Rough figures, taken from calculations and perturbed at random.

The E_a for diffusion that approximate r²SCAN assigns to Mo migration by the vacancy mechanism in Pt (Fm-3m, fcc, on Pt's site, paired with a vacancy of Pt) is 3.0 eV.
Next is Au-vacancy-assisted migration of Au-site vanadium in Au, where approximate r²SCAN puts the E_a for diffusion at about 1.46 eV.
The approximate r²SCAN value of the E_a for diffusion for Co migration by the vacancy mechanism in W (Im-3m, bcc, on W's site, paired with a vacancy of W) is 4.83 eV.
For Ir-vacancy-assisted migration of Ir-site In in Ir, the E_a for diffusion expected from approximate r²SCAN is about 3.7 eV.
Note on Mo-vacancy-assisted migration of Mo-site Ru in Mo: E_a for diffusion with approximate r²SCAN is about 4.1 eV.
We report the approximate r²SCAN E_a for diffusion for Ta-vacancy-assisted migration of Ta-site vanadium in Ta (Im-3m, bcc) as 3.88 eV.
Note on Cu-vacancy-assisted migration of Cu-site Ni in Cu: E_a for diffusion with approximate r²SCAN is about 2.17 eV.
As for Au-vacancy-assisted migration of Au-site Pt in Au, the E_a for diffusion with approximate r²SCAN comes out at about 1.04 eV.
For the E_a for diffusion for Au migration by the vacancy mechanism in Co (P63/mmc, hcp, on Co's site, paired with a vacancy of Co), the approximate r²SCAN value is 2.07 eV.
Approximate r²SCAN puts the E_a for diffusion for Pt-vacancy-assisted migration of Pt-site Mg in Pt at 2.11 eV.
Next is Ru-vacancy-assisted migration of Ru-site Zn in Ru, where approximate r²SCAN puts the E_a for diffusion at 4.72 eV.
For Ir-vacancy-assisted migration of Ir-site Ru in Ir, the E_a for diffusion expected from approximate r²SCAN is 4.3 eV.
Q: What is the approximate r²SCAN E_a for diffusion for Ru-vacancy-assisted migration of Ru-site Cu in Ru? A: about 4.55 eV.
For Ni-vacancy-assisted migration of Ni-site Si in Ni, the approximate r²SCAN E_a for diffusion is 2.9 eV.
The table lists the approximate r²SCAN E_a for diffusion for Ta-vacancy-assisted migration of Ta-site Si in Ta (Im-3m, bcc) as about 3.40 eV.
With the approximate r²SCAN functional, the E_a for diffusion for Zn migration by the vacancy mechanism in Ru (P63/mmc, hcp, on Ru's site, paired with a vacancy of Ru) works out to about 4.2 eV.
With the approximate r²SCAN functional, the E_a for diffusion for Ir-vacancy-assisted migration of Ir-site Ge in Ir works out to about 3.2 eV.
